A machine-learned model estimated all of the following values to approximate the stated functional; they are not calculations or measurements. Some random noise has been added.

The ML-r2SCAN number for the dopant segregation energy (best interface site relative to the semiconductor interior, negative if the interface is preferred) of an interface between amorphous Ga0.9Al0.1O1.5 and Si(001) containing Sn occupying one Si site (remark: an idealized interface; a learned potential made the glass) is about -0.03 eV.
Note on Se at a site normally held by Si at the boundary between Si(001) and a film of HfNi2Si2 (remark: an idealized interface): segregation energy (final minus initial energy as the dopant leaves the semiconductor interior for the best interface site) with ML-r2SCAN is -2.3 eV.
Result for Ga(010) bonded to bixbyite-type Y2O3(110) with C at an areal density of 7.6 nm^-2 in between (remark: this method failed a lab check: a work of adhesion's change between two substrates), ML-r2SCAN+rVV10 level, work of separation after relaxation: about 1.1 J/m².
For the pair binding energy (energy of the isolated neutral defects minus that of the neutral pair) of B at a site normally held by Si directly beside substitutional As on the C site in 3C-SiC, ML-HSE06 yields 3.4 eV.
Applied to interstitial O attached to the Sb4V complex in Ge (Fd-3m), ML-HSE06 gives the interstitial binding energy (relative to the existing neutral cluster and a distant neutral interstitial, positive if bound) as 0.47 eV.
With the ML-HSE06 functional, the neutral-state binding energy for germanium with Re on a host lattice site sitting right next to Cu substituting for Ge works out to 0.3 eV.
Property: relaxed work of separation (impurity left on the energetically preferred surface); system: a film of Ru(0001) on α-cristobalite-type SiO2(101) with Cl at a dose of 1.3e15 cm^-2 at the interface (remark: this method failed a lab check: a work of adhesion's change between two substrates); ML-r2SCAN+rVV10 value: 0.5 J/m².
Our ML-HSE06 estimate of the binding energy (cost of moving the two defects far apart, all species neutral) for O on the Ge sublattice immediately neighbouring one Fe atom in place of a host Ge atom in germanium is 1.3 eV.
The table lists the ML-r2SCAN+rVV10 work of separation for Al-ended 211 MAX-type V2AlC(0001) coated with Bi(0001), with F at a coverage of 2.29 ML at the boundary (remark: this method has passed no lab check, and failed one on pairs that react) as 0.4 J/m².
The ML-r2SCAN value of the relaxed work of separation (cost per unit area of detaching the film, with the impurity on the more favourable face) for an overlayer of Na(110) on baddeleyite-type ZrO2(111) with an amount of F equivalent to 1/2 ML at the buried interface (remark: not checked against measurements) is 1.0 J/m2.
ML-HSE06 predicts the defect-defect binding energy for Pt occupying one Si site adjacent to substitutional W on the Si site in Si (Fd-3m) (remark: all defects neutral) to be 0.6 eV.
Within the ML-HSE06 approximation, the defect binding energy (pair and separate parts all uncharged, positive means bound) for a single Cr interstitial and an interstitial Pd atom on neighbouring sites in Ge (Fd-3m) takes the value 0.8 eV.
